Estimated by a model fitted to DFT

Crystal  Theory  Remark  Work of separation [J/m²]
rhombohedral KErTe2(10-14) on a rhombohedral GaBO3(10-11) substrate  ML-estimated r2SCAN+rVV10  -  1.02
Fm-3m Ag(100) on C2/m CoGe(001)  ML-estimated r2SCAN+rVV10  -  2.31
P42/mnm SnO2(100) on R-3m KNdTe2(10-14)  ML-estimated r2SCAN+rVV10  -  1.03
orthorhombic ZrSi(010) on a cubic LaPt2(100) substrate  ML-estimated r2SCAN+rVV10  -  3.32
rhombohedral Bi4Se3(0001) on a cubic TiN(100) substrate  ML-estimated r2SCAN+rVV10  -  0.65
Im-3m Li(100) on P4/mmm FePd(101)  ML-estimated r2SCAN+rVV10  -  2.3
orthorhombic CuTe(001) on a monoclinic TiO(001) substrate  ML-estimated r2SCAN+rVV10  -  1.25
P4/mmm MnPt(001) on I4/mmm BaO2(001)  ML-estimated r2SCAN+rVV10  this method failed a lab check: work of separation  3.12
orthorhombic Bi2SiO5(110) on a rhombohedral LaAlO3(01-12) substrate  ML-estimated r2SCAN+rVV10  -  1.61
trigonal IrGe4(0001) on a hexagonal ZnO(0001)A substrate  ML-estimated r2SCAN+rVV10  this method failed a lab check: work of separation  2.41
CuAu(101) on ReO3(110) (rhenium trioxide structure)  ML-estimated r2SCAN+rVV10  this method has passed no lab check, and failed one on pairs that react  0.56
orthorhombic MgNb2O6(100) on a cubic Si(110) substrate  ML-estimated r2SCAN+rVV10  -  1.07
cubic Li2Se(111) on a rhombohedral Bi2Te2S(0001) substrate  ML-estimated r2SCAN+rVV10  -  0.35
Hf(0001) on LaPO4(001) (monazite structure)  ML-estimated r2SCAN+rVV10  this method failed a lab check: a work of adhesion's change between two substrates  1.39
Fm-3m LaSe(100) on P4/nmm HfSiS(001)  ML-estimated r2SCAN+rVV10  -  0.97
Pm-3m FeRh(110) on I4/mmm Pa(101)  ML-estimated r2SCAN+rVV10  -  4.01
tetragonal Cu2ZnSnSe4(100) on an orthorhombic KNbO3(100) substrate  ML-estimated r2SCAN+rVV10  -  0.34
Pt(001) on HfO2(100) (polar orthorhombic hafnia structure)  ML-estimated r2SCAN+rVV10  this method failed a lab check: a work of adhesion's change between two substrates  1.48
P63/m Nb3Te4(10-10) on R-3m Sb(0001)  ML-estimated r2SCAN+rVV10  -  0.67
hexagonal Os(10-11) on a cubic Ni(111) substrate  ML-estimated r2SCAN+rVV10  -  5.47
cubic PdAs2(110) on a tetragonal Ti4O5(101) substrate  ML-estimated r2SCAN+rVV10  -  2.91
Ru(0001) on W2C(101) (ζ-Fe2N structure)  ML-estimated r2SCAN+rVV10  this method has passed no lab check, and failed one on pairs that react  4.87
Pnma SrHfO3(010) on P4/nmm AcOCl(001)  ML-estimated r2SCAN+rVV10  -  0.77
P21/c Ba3P14(010) on Pmc21 InGaN2(010) [wurtzite (10-10)]  ML-estimated r2SCAN+rVV10  -  1.15
orthorhombic YF3(010) on a cubic TlCl(110) substrate  ML-estimated r2SCAN+rVV10  -  0.29
P6/mmm MgB2(0001) on Cmcm CsCuO(100)  ML-estimated r2SCAN+rVV10  this method failed a lab check: work of separation  0.85
cubic ThGe(100) on a cubic NaF(100) substrate  ML-estimated r2SCAN+rVV10  this method failed a lab check: work of separation  0.48
tetragonal GeO2(101) on an orthorhombic Ca3Ti2O7(100) substrate  ML-estimated r2SCAN+rVV10  -  1.13
hexagonal Sr(10-11) on a monoclinic Ta2Se3(10-1) substrate  ML-estimated r2SCAN+rVV10  -  1.27
C2/m CoGe(100) on R-3c IrF3(01-12)  ML-estimated r2SCAN+rVV10  this method failed a lab check: work of separation  1.74
Ti(0001) on CoSi(001) (FeSi structure)  ML-estimated r2SCAN+rVV10  this method has passed no lab check, and failed one on pairs that react  4.62
Rh(001) on Mo2N(100) (anti-anatase structure)  ML-estimated r2SCAN+rVV10  this method has passed no lab check, and failed one on pairs that react  4.34